Estimated by a model fitted to DFT

Formula	Symmetry	System	Functional	Remark	Result
cubic diamond (C)	-	Ge_C–Hf_C complex	ML-estimated HSE06	-	binding energy for neutral pair from neutral constituents (energy released on pairing) -2.15 eV
CaF₂	Fm3̄m	Brᵢ diffusion, fluorite-type, singly negative	surrogate r2SCAN	-	migration barrier 0.79 eV
ZnO	P6₃mc	Ptᵢ diffusion, wurtzite, doubly positive	ML-predicted r2SCAN	-	migration barrier 1.31 eV
monoclinic HfO₂	P2₁/c	Ag_Hf–I_O complex	ML-estimated HSE06	-	binding energy for Ag_Hf (q = -1) + I_O (q = +3) -> (Ag_Hf–I_O) (q = +2) (energy released on pairing) 3.3 eV
wurtzite GaN	P63mc	Na on Ga's site next to interstitial K	ML-estimated HSE06	shallow levels aren't counted	(0/1+) defect level above the top of the valence band 0.24 eV
ZnTe	F4̄3m	Beᵢ diffusion, zinc-blende, doubly positive	surrogate r2SCAN	-	migration barrier 0.59 eV
alpha-Ge	-	S_Ge–Cuᵢ complex	ML-predicted HSE06	-	binding energy for Fermi energy at the valence band edge (energy released on pairing) 0.05 eV
bixbyite In₂O₃	Ia3̄	Fᵢ–Nᵢ complex	ML-predicted HSE06	shallow levels aren't counted	acceptor ionization energy (1-/0) 2.5 eV
quartz (SiO₂)	P3₂21	K interstitial complexed with the vanadium interstitial	ML-predicted HSE06	shallow levels aren't counted	(0/1+) defect level above the top of the valence band 5.22 eV
tetragonal rutile SnO₂	-	Sb_Sn–Sc_Sn complex	ML-predicted HSE06	-	binding energy for Fermi energy at mid-gap (energy released on pairing) 0.56 eV
CoSi2	Fm-3m	He migration by the interstitial mechanism, fluorite-type	ML-r2SCAN	-	migration barrier 0.28 eV
zinc-blende ZnS	F-43m	Nb on Zn's site next to a vacancy of S	surrogate HSE06	-	binding energy for Nb_Zn (q = 0) + V_S (q = 0) -> (Nb_Zn–V_S) (q = 0) (energy released on pairing) 0.99 eV
Si-I	-	I_Si–Oᵢ complex	ML-estimated HSE06	-	binding energy for Fermi energy at the valence band edge (energy released on pairing) 0.14 eV
InGaAs₂	P4̄m2	Coᵢ diffusion, ordered zinc-blende, doubly positive	ML-r2SCAN	-	migration barrier 0.44 eV
alpha-quartz GeO₂	-	Si_O–Zr_Ge complex	surrogate HSE06	-	binding energy for Si_O (q = -1) + Zr_Ge (q = 0) -> (Si_O–Zr_Ge) (q = -1) (energy released on pairing) 0.35 eV
h-BN	P6₃/mmc	As_B–Be_B complex	estimated HSE06	-	binding energy for Fermi energy at the conduction band edge (energy released on pairing) -0.17 eV